Values estimated by a neural network for known or invented materials (not first-principles results)

[ML-DFT (r2SCAN)] barium carbonate (BaCO₃) (space group No. 160): vibrational free energy (50 K) = 93.9 meV/atom
[ML-DFT (r2SCAN)] C₁₅H₁₁ClLiIn₃O₄ (space group No. 2): r2SCAN gap without the coupling = 2.90 eV
[ML-DFT (r2SCAN)] TbNiSn (space group Pnma): states at the Fermi level = 0.564 per eV per atom
[ML-r2SCAN+rVV10] MoSb (space group No. 129): density = 8.59 g/cm³
[ML-DFT (r2SCAN)] MnAu2Zn3 (space group Cmmm): mean interband ε2 from 800 to 2500 nm = 42.8
[ML-DFT (r2SCAN)] Pt2MnIn (space group P4/mmm): largest atomic moment = 4.1 μB
[ML-r2SCAN+rVV10] CIPSe (CuInP₂Se₆) (space group No. 5): distance to the next conduction band = 1.16 eV
[ML-DFT (r2SCAN)] Pt₃TaSr₂Ge₄ (space group No. 115): colour CIELAB (L*) = 77.8